Predictions of a model fitted to DFT for materials that may not exist (not calculations)

| formula | symmetry | method | hole polaron mass [m_e] |
|---|---|---|---|
| Rb2S2 | P-62m | ML-r2SCAN+rVV10 and r2SCAN | 8.5 |
| Ca2Ga2Te2S3 | P-3m1 | ML-r2SCAN+rVV10 and r2SCAN | 1.17 |
| K3AuSn4 | Pmmn | ML-r²SCAN | 0.82 |
| La3Pr2Mo5O20 | P2_1/c | ML-r²SCAN | 6.5 |
| Sn3As4 | P-43m | ML-r2SCAN+rVV10 and r2SCAN | 0.46 |
| Ca3TaN3 | Cmcm | ML-r²SCAN | 1.57 |
| Ba6Na5La3Ag10S18 | C2/m | ML-r²SCAN | 1.88 |
| HoGaO3 | Pnma | ML-r²SCAN | 9.1 |
| Cd2SnSiAs4 | I-4 | ML-r2SCAN+rVV10 and r2SCAN | 0.218 |
| Mo3Sb2O14 | Pma2 | ML-r²SCAN | 12.3 |
| ordered Sr0.2Ca0.8Se | C2/m | ML-r2SCAN+rVV10 and r2SCAN | 0.94 |
| LiAl11CdCu2Te19 | R3 | ML-r2SCAN+rVV10 and r2SCAN | 1.27 |
| Ni2ZnSiTe2S2 | C2 | ML-r²SCAN | 0.82 |
| Ba2Cu2Zn2S5 | C2/m | ML-r²SCAN | 1.56 |
| ErVO4 | Cmcm | ML-r²SCAN | 6.9 |
| La3YS6 | Cmc2_1 | ML-r2SCAN+rVV10 and r2SCAN | 1.83 |
| Ag2InGaS4 | I-4 | ML-r²SCAN | 0.76 |
| AgInSeS | Cc | ML-r²SCAN | 0.48 |
| Sr2CaBN3 | P4/mmm | ML-r²SCAN | 2.34 |
| ordered BaTe0.2Se0.8 | I4/m | ML-r2SCAN+rVV10 and r2SCAN | 1.19 |
| Cu2BeGeS4 | Pmn2_1 | ML-r²SCAN | 0.69 |
| Ta2Pt3S8 | Pbam | ML-r²SCAN | 1.48 |
| SnCdTe2 | Pmn21 | ML-r2SCAN+rVV10 and r2SCAN | 0.41 |
| UMo2O9 | R3 | ML-r2SCAN+rVV10 and r2SCAN | 13.0 |